ML estimates for materials that may not exist:

Cmcm VB(010) on I4/mmm OsAl2(001) / ML-r2SCAN+rVV10 with HSE06 band edges (remark: this method failed a lab check) / n-type Schottky barrier height: 0.42 eV
AlP(001) with a Sc2Pt overlayer / ML-r2SCAN with HSE06 band edges (remark: this method failed a lab check) / n-type Schottky barrier height: 0.31 eV
barium disilicide (BaSi2) (Fd-3m, #227) / ML-r2SCAN+rVV10, quasi-harmonic to first order / r²SCAN orientation-averaged coefficient of linear thermal expansion at 300 K: 17.2 ×10⁻⁶ K⁻¹
GaSc3O6 (Ia-3, #206) / ML-HSE06 / optical dielectric constant: 3.96
In2Zn5Al4Te14 (I212121, #24) / ML-r2SCAN+rVV10 / electron effective mass m*: 0.30 m_e
FeCoSe4 homobilayer / ML-r2SCAN+rVV10 (remark: this method failed a lab check) / interfacial work of separation: 0.567 J/m^2
PtIr2Zn3Ni3 (P-62m, #189) / ML-r2SCAN / bulk modulus B: 212 GPa
amorphous Hf0.6La0.34Sc0.06O1.8 / ML-r2SCAN (remark: a learned potential made the glass) / low-frequency dielectric constant: 21.3
ordered Mg0.5Zn0.5Te (C2/c, #15) / ML-HSE06 / predicted E_gap: 2.25 eV
amorphous Si76Al24 oxynitride with 14% N / ML-HSE06 (remark: a learned potential made the glass) / predicted band gap including tail states: 5.12 eV
C16H12N2O (P1), neutral O vacancy, O-rich / ML-r2SCAN / E_f: 3.33 eV
BiBa3O3Cl3 (Cc, #9) / ML-r2SCAN+rVV10 / G-modulus: 16.4 GPa
Pd2V3Ti3 (Pmm2, #25), (100) slab / ML-r2SCAN / COOH adsorption energy (r2SCAN): -3.02 eV
Bi2OSe2 (P4/nmm, #129), Sn replacing Bi / an ML model of the study of a defect (r2SCAN+rVV10, against HSE06's band edges) (remark: further charges may be stable) / defect formation energy E_f (E_F at midgap, most favorable chemical potentials): 1.14 eV
Y3Rb2BO4N2 (R-3m, #166), at 300 K / ML-r2SCAN / lattice thermal conductivity κ_l in the absence of isotopic disorder: 5.1 W/mK
LiCaN (Pmmn, #59) / ML-r2SCAN+rVV10 / predicted E_gap: 1.31 eV
Ti4Y2O11 (C2/c, #15), (110) slab / an ML model of the study of adsorption in HSE06+D4 (starting from r2SCAN's structures) / ΔE_ads(CO) at the HSE06-D4 level: -0.47 eV
K0.5Na0.5Ta0.5Nb0.5O3/AgTaO3 heterojunction (substrate: SrZr0.5Hf0.5O3(001)) / an ML model of a dielectric-dependent hybrid with spin–orbit coupling (remark: this method failed a lab check) / barrier height for holes going from K0.5Na0.5Ta0.5Nb0.5O3 to AgTaO3: -0.28 eV
TbNdCs2Te4 (P2/c, #13) / ML-r2SCAN / direction-averaged phonon thermal conductivity of the isotopically pure crystal at 300 K from the Boltzmann transport equation with r2SCAN: 1.41 W/mK
AlNa3O (Pm-3m, #221), (221) slab / ML-r2SCAN+rVV10 / work function Φ: 2.57 eV
Sn4CoTb2 (Amm2, #38) / ML-r2SCAN / formation energy: -0.51 eV atom⁻¹
Sr2MgMoO6 (Fm-3m) / ML-r2SCAN / total (electronic + ionic) dielectric constant: 27.1
Pm-3m SrMg(111) on Pm-3m LaAlO3(110) / ML-r2SCAN+rVV10 (remark: this method failed a lab check) / separation work: 1.32 J/m^2
amorphous As7Ga14Se15Te64 / ML-r2SCAN+D3 (remark: a learned potential made the glass) / predicted band gap E_g excluding band-tail states: 0.98 eV